Estimates for ideal, clean interfaces

estimated r2SCAN+rVV10 gives K<sub>3</sub>OI(100)/hexagonal BN(0001) an interface separation energy of 0.3 J/m2.

estimated r2SCAN+rVV10 gives Au(100)/Zn<sub>2</sub>SnO<sub>4</sub>(010) [spinel (110)] (remark: this method failed a lab check: work of separation) an interface separation energy of 1.5 J/m2.

estimated r2SCAN+rVV10 gives Bi(0001) on N-ended MoN(11−20) (δ-MoN structure) (remark: this method has passed no lab check, and failed one on pairs that react) a work of interfacial separation per unit area of 0.5 J/m2.

estimated r2SCAN+rVV10 predicts that P4/mmm FePt(001) on I-4 Cu2ZnSnS4(100) (remark: this method failed a lab check: work of separation) has an interface separation energy of 2.7 J/m2.

estimated r2SCAN+rVV10 gives R-3m KLaTe2(0001) on P-3m1 CaO2H2(0001) an interface separation energy of 0.4 J/m2.

estimated r2SCAN+rVV10 gives ScSi(111)/Hf<sub>3</sub>Te<sub>2</sub>(001) an interface separation energy of 0.6 J/m2.

estimated r2SCAN+rVV10 gives RbSmS<sub>2</sub>(0001)/CsS(101) an interface separation energy of 0.5 J/m2.

estimated r2SCAN+rVV10 predicts that CaF<sub>2</sub>(110)/ZrGeTe<sub>4</sub>(010) has an interface separation energy of 0.2 J/m2.

estimated r2SCAN+rVV10 predicts that YSb(100)/CrB<sub>4</sub>(100) has an interface separation energy of 2.6 J/m2.

estimated r2SCAN+rVV10 gives Fm-3m NbC(100) on P-3m1 Sb2Te(0001) an interface separation energy of 0.7 J/m2.

estimated r2SCAN+rVV10 gives TaSe<sub>3</sub>(10-1)/Ir<sub>2</sub>Si(001) an interface separation energy of 1 J/m2.

estimated r2SCAN+rVV10 gives Mg(0001)/molybdenum disilicide-type WSi<sub>2</sub>(001) (remark: this method has passed no lab check, and failed one on pairs that react) a work of interfacial separation per unit area of 2.1 J/m2.

estimated r2SCAN+rVV10 predicts that BaSiF<sub>6</sub>(11-20)/rhombohedral BaTiO<sub>3</sub>(11-20) has an interface separation energy of 0.5 J/m2.

estimated r2SCAN+rVV10 gives monoclinic TaS3(10-2) on a cubic K2PtCl6(100) substrate (remark: this method failed a lab check: work of separation) an interface separation energy of 0.1 J/m2.

estimated r2SCAN+rVV10 gives La(001)/ilmenite-type MgTiO<sub>3</sub>(0001) (remark: this method failed a lab check: a work of adhesion's change between two substrates) a work of interfacial separation per unit area of 1.4 J/m2.

estimated r2SCAN+rVV10 predicts that P63/mmc WSe2(0001) on P-3m1 Ag2BaS2(0001) has an interface separation energy of 0.5 J/m2.